# A fitted model's guesses for real and hypothetical materials (not calculations)

ML-r2SCAN+rVV10 run on triclinic potassium sodium yttrium iodide (K2NaYI6) [P-1], at 300 K finished: lattice thermal conductivity κl in the absence of isotopic disorder = 0.3 W/m-K
ML-DFT-r2SCAN run on rhombohedral ordered Cs2K0.5Li0.5InF6 [R-3m], at 300 K finished: lattice thermal conductivity κl in the absence of isotopic disorder = 0.7 W/m-K
ML-r2SCAN+rVV10 run on monoclinic SiAs2 (silicon diarsenide) [C2/m], temperature: 300 finished: isotopically pure average lattice thermal conductivity at 300 K (r2SCAN, BTE) = 19 W/m-K
ML-DFT-r2SCAN run on triclinic Li4Sr2Ge3Se10 [P1], at 300 K finished: lattice thermal conductivity κl in the absence of isotopic disorder = 0.6 W/m-K
ML-DFT-r2SCAN run on tetragonal magnesium thallium cobalt telluride (MgTlCoTe4) [I-4] finished: isotopically pure average lattice thermal conductivity at 300 K (r2SCAN, BTE) = 1.5 W/m-K
ML-DFT-r2SCAN run on trigonal GaDyTeO6 [P-31c] finished: isotopically pure average lattice thermal conductivity at 300 K (r2SCAN, BTE) = 10 W/m-K
ML-DFT-r2SCAN run on tetragonal calcium beryllium titanium nitride (CaBeTi2N4) [I-4], at 300 K finished: lattice thermal conductivity κl in the absence of isotopic disorder = 12 W/m-K
ML-DFT-r2SCAN run on rhombohedral Al2NpCa3Li2O10 [R-3], temperature: 300 finished: isotopically pure average lattice thermal conductivity at 300 K (r2SCAN, BTE) = 4 W/m-K
ML-DFT-r2SCAN run on YAl8Ga7N16 [P4/mnc] finished: isotopically pure average lattice thermal conductivity at 300 K (r2SCAN, BTE) = 35 W/m-K
ML-DFT-r2SCAN run on rhombohedral Be4Ca6As5H3Br2 [R-3m] finished: isotopically pure average lattice thermal conductivity at 300 K (r2SCAN, BTE) = 4 W/m-K
ML-DFT-r2SCAN run on orthorhombic ordered K0.5Na0.5Al0.5In0.5O4 [P212121], temperature: 300 finished: isotopically pure average lattice thermal conductivity at 300 K (r2SCAN, BTE) = 1.6 W/m-K
ML-DFT-r2SCAN run on orthorhombic strontium cadmium oxide (SrCdO2) [Pna21], at 300 K finished: lattice thermal conductivity κl in the absence of isotopic disorder = 5 W/m-K
ML-DFT-r2SCAN run on TlAgHfO3 [Ibca] finished: isotopically pure average lattice thermal conductivity at 300 K (r2SCAN, BTE) = 1.2 W/m-K
ML-DFT-r2SCAN run on tetragonal hafnium rhodium indium antimonide (Hf2Rh2InSb) [I-42d], at 300 K finished: lattice thermal conductivity κl in the absence of isotopic disorder = 11 W/m-K
ML-DFT-r2SCAN run on orthorhombic magnesium cadmium sulfide (MgCd2S3) [Imm2], at 300 K finished: lattice thermal conductivity κl in the absence of isotopic disorder = 9 W/m-K
ML-DFT-r2SCAN run on Ga5As4P [I-4m2], temperature: 300 finished: isotopically pure average lattice thermal conductivity at 300 K (r2SCAN, BTE) = 35 W/m-K
ML-r2SCAN+rVV10 run on tetragonal AlAsS4 [I-4], at 300 K finished: lattice thermal conductivity κl in the absence of isotopic disorder = 6 W/m-K
ML-DFT-r2SCAN run on AlNbO4 [C2/m], at 300 K finished: lattice thermal conductivity κl in the absence of isotopic disorder = 16 W/m-K
ML-DFT-r2SCAN run on MgFe3O4 [Pmn21], at 300 K finished: lattice thermal conductivity κl in the absence of isotopic disorder = 15 W/m-K
ML-r2SCAN+rVV10 run on monoclinic Au2SiSe3 [Cc], at 300 K finished: lattice thermal conductivity κl in the absence of isotopic disorder = 0.9 W/m-K
ML-r2SCAN+rVV10 run on trigonal AlSiSe3 [P-31m], at 300 K finished: lattice thermal conductivity κl in the absence of isotopic disorder = 8 W/m-K
ML-DFT-r2SCAN run on orthorhombic lutetium aluminum oxide (Lu3AlO6) [Cmc21] finished: isotopically pure average lattice thermal conductivity at 300 K (r2SCAN, BTE) = 5 W/m-K
ML-r2SCAN+rVV10 run on cubic ordered Mg0.25Cd0.75O [P-43m], at 300 K finished: lattice thermal conductivity κl in the absence of isotopic disorder = 11 W/m-K
ML-DFT-r2SCAN run on trigonal scandium gallium oxide (Sc4Ga2O9) [P-3c1], at 300 K finished: lattice thermal conductivity κl in the absence of isotopic disorder = 7 W/m-K
ML-r2SCAN+rVV10 run on monoclinic lutetium telluride (LuTe2) [C2/m] finished: isotopically pure average lattice thermal conductivity at 300 K (r2SCAN, BTE) = 3 W/m-K
ML-DFT-r2SCAN run on Y3Bi3BSbO14 [C2] finished: isotopically pure average lattice thermal conductivity at 300 K (r2SCAN, BTE) = 1.6 W/m-K
ML-r2SCAN+U run on monoclinic Fe7Si2O12 [C2/c], at 300 K finished: lattice thermal conductivity κl in the absence of isotopic disorder = 5 W/m-K
ML-r2SCAN+rVV10 run on Hg2OBr [C2/c], at 300 K finished: lattice thermal conductivity κl in the absence of isotopic disorder = 0.9 W/m-K
ML-DFT-r2SCAN run on triclinic Pt3MgLa2Ba2O12 [P1] finished: isotopically pure average lattice thermal conductivity at 300 K (r2SCAN, BTE) = 4 W/m-K
ML-DFT-r2SCAN run on monoclinic strontium lanthanum tantalum oxide (Sr2LaTaO6) [P21], temperature: 300 finished: isotopically pure average lattice thermal conductivity at 300 K (r2SCAN, BTE) = 1.6 W/m-K
ML-DFT-r2SCAN run on NaVO2(SO4) [P-1], at 300 K finished: lattice thermal conductivity κl in the absence of isotopic disorder = 1.5 W/m-K
ML-DFT-r2SCAN run on CsTaI6 [C2/c] finished: isotopically pure average lattice thermal conductivity at 300 K (r2SCAN, BTE) = 0.30 W/m-K